beryllium monosulfide (BeS) [R3m] | ML-HSE06 | ε_inf 4.85
BeCu on Ge(111) | ML-r²SCAN | specific interfacial energy 1.06 J m⁻²
C15 YNi2(100)/fcc Cu(111) interface | ML-r2SCAN+rVV10 (remark: this method failed a lab check) | work of interfacial separation 3.17 J m⁻²
monolayer GeS on 1T-TaS2 | ML-r2SCAN+rVV10 | ideal work of separation (unrelaxed) 0.33 J m⁻²
RuAl(110)/1L-PtSe2 | ML-r2SCAN+rVV10 with HSE06 band edges (remark: this method failed a lab check) | n-type Schottky barrier height 1.11 eV
amorphous 81.8Ga2O3-18.2TiO2 (mol%) | ML-r2SCAN+rVV10 (remark: a learned potential made the glass) | formation energy -2.14 eV atom⁻¹
hcp Os(0001)/orthorhombic SrSnO3(010) | ML-r2SCAN+rVV10 with HSE06 band edges (remark: this method failed a lab check) | n-type Schottky barrier height 0.87 eV
orthorhombic Nb2C(100)/hexagonal MoSe2(0001) interface | ML-r2SCAN+rVV10 (remark: this method failed a lab check) | work of interfacial separation 1.46 J m⁻²
MnHPO4 [P-1] | ML-r²SCAN | B_0 76 GPa
V2MgRb3F9 [P-1] | ML-HSE06 | estimated E_gap 3.88 eV
KLiO [P4/nmm] | ML-r2SCAN+rVV10 | κ_L (avg., isotopically pure, 300 K, r2SCAN-BTE) 4.4 W/mK
YSrNaH6 [R3c], at 300 K | ML-r²SCAN | isotopically pure lattice thermal conductivity 5.7 W/mK
W impurity in Al at T = 800 K | ML-r²SCAN | free energy of grain boundary segregation -0.35 eV
Sn4H4N4O2Cu (010) surface [P21/c], from the bulk band edges | ML-r2SCAN+rVV10 | valence band maximum below the vacuum level 4.33 eV
monolayer BiOCl on Ta2Se | ML-r2SCAN+rVV10 | ideal work of separation (unrelaxed) 0.26 J m⁻²
junction between InAlAs (In content 75%) and Zn0.75Cd0.25S0.625Se0.375, (001) orientation, at the in-plane lattice constant of InP | ML-HSE06 with spin–orbit coupling (remark: this method failed a lab check) | CBM of the second layer relative to the first layer 0.26 eV
CrBa2SbO6 [C2/m], neutral antimony-site vacancy (VSb), Sb-rich | ML-r2SCAN+U | defect formation energy 7.61 eV
NiLu2O4 [Cmc21] | ML-HSE06 | ε_inf 4.08
CuNb3Ge4 [P-62m] | ML-r²SCAN (remark: without LO-TO splitting) | highest phonon wavenumber at q = 0 (without LO–TO splitting) 282 cm⁻¹
ordered Ga0.5Al1.5O3 [R-3], interstitial hydrogen atom (H_i) | an ML model of the study of a defect (r2SCAN, against HSE06's band edges, with one trapped carrier's self-interaction removed) (remark: further charges may be stable) | E_form (mid-gap Fermi level, growth conditions favoring the defect) 1.69 eV
ZrMnSe3 [Fddd] | ML-r2SCAN+rVV10 | formation energy from the elements -1.29 eV atom⁻¹
CuZrGeAs (103) surface [P4/nmm] | ML-r²SCAN | WF 4.30 eV
junction between Ca0.5Pb0.5Zr0.25Ti0.75O3 and La0.5Y0.5ScO3, (001) orientation, at the in-plane lattice constant of SrTiO3 | an ML model of a dielectric-dependent hybrid with spin–orbit coupling (remark: this method failed a lab check) | CBM of the second layer relative to the first layer 2.71 eV
amorphous Ag66Si23Ge11 oxide | ML-r2SCAN+rVV10 (remark: a learned potential made the glass) | mass per unit volume 5.80 g/cm3
Y2Sr6O9 [P-3m1] | ML-r2SCAN+rVV10 | m_e* 0.69 mₑ
K3OI [Pm-3m], strontium-on-potassium substitution (SrK) | ML-r2SCAN+rVV10 with HSE06 band edges (remark: further charges may be stable) | (1+/0) thermodynamic transition level above the valence band edge 2.17 eV
AgSbO3·Li2O [Pnma], lithium self-interstitial (Li_i), in the growth that favours it most | ML-r2SCAN+rVV10 with HSE06 band edges (remark: further charges may be stable) | defect formation energy with E_F halfway between the VBM and CBM 1.16 eV
I41/amd YSi2(101) on P-3m1 BaMg2P2(0001), fit 3 | ML-r2SCAN+rVV10 with HSE06 band edges (remark: this method failed a lab check) | n-type Schottky barrier height 0.43 eV
ZnBeMgN2 [P-1] | ML-r2SCAN and r2SCAN+rVV10 | ε_inf 5.16
Gd2O2SiN2 [P-3m1] | ML-r²SCAN | ε_inf 4.99
amorphous Ni49Si31Ti13Hf7 oxide | ML-r2SCAN+rVV10 (remark: a learned potential made the glass) | formation energy -2.59 eV atom⁻¹
RuTi3Rb4Cs12O16 [P-1] | ML-r²SCAN (remark: without LO-TO splitting) | highest phonon wavenumber at q = 0 (without LO–TO splitting) 754 cm⁻¹